Predictions of a model fitted to DFT for known or invented materials (not calculations)

Pd5Cu2Se (Pbam) / ML-r2SCAN meta-GGA / minimum principal-axis bare plasma energy ħω_p,min 2.79 eV
SrSc₅AgRh₅ (R-3m) / ML-DFT (PBEsol) / total magnetic moment per atom 0.000 μB/atom